Rough figures, taken from calculations and perturbed at random

formula; space group; system; method; remark; result
hafnium orthosilicate; I41/amd; (F_O + Y_Hf) complex; approximate HSE06; -; complex binding energy ((F_O–Y_Hf)× formed from F_O• + Y_Hf′, energy released on pairing) 0.88 eV
indium(III) phosphide; -; (Mg_In + N_P) complex; approximate HSE06; -; complex binding energy ((Mg_In–N_P)′ formed from Mg_In′ + N_P×, energy released on pairing) 0.76 eV
elemental silicon; -; (As_Si + Ni_i) complex; approximate HSE06; As_Si–Ni_i(0) is lower with its parts further apart; complex binding energy (neutral defects, energy released on pairing) -0.17 eV
wurtzite GaN; P63mc; F on N's site next to Mg on Ga's site; approximate HSE06; -; ε(+1/-1) − Ev 3.62 eV
4H-SiC; P63mc; Al on Si's site next to Mg on Si's site; approximate HSE06; -; ε(-2/-3) − Ev 2.16 eV
HfZrO4; Pc; Ga on Hf's site next to La on Zr's site, an ordered alloy; approximate HSE06; the host may rearrange around Ga_Hf–La_Zr(0); complex binding energy ((Ga_Hf–La_Zr)× formed from Ga_Hf× + La_Zr×, energy released on pairing) 1.6 eV
hexagonal lanthanum(III) oxide; -; (Hf_La + H_i) complex; approximate HSE06; -; Ec − ε(+2/0) 2.24 eV
monoclinic hafnium dioxide; -; Si_i migration, +4 charge state; approximate r2SCAN; -; migration energy barrier Em parallel to the (1 0 0) plane 2.02 eV